A fitted model's guesses for real and hypothetical materials

crystal	theory	remark	result
BaZr₀.₂₅Ti₀.₇₅O₃/LaGa₀.₅In₀.₅O₃ interface, (001) orientation, at the in-plane lattice constant of KTaO₃	an ML model of a dielectric-dependent hybrid+SOC	this method failed a lab check	barrier height for holes going from BaZr₀.₂₅Ti₀.₇₅O₃ to LaGa₀.₅In₀.₅O₃ 0.06 eV
β-Al1.25Ga0.75O3/β-Al1.5Ga0.5O3 on β-Ga2O3(010)	an ML model of a dielectric-dependent hybrid+SOC	this method failed a lab check	barrier height for holes going from β-Al₁.₂₅Ga₀.₇₅O₃ to β-Al₁.₅Ga₀.₅O₃ 0.07 eV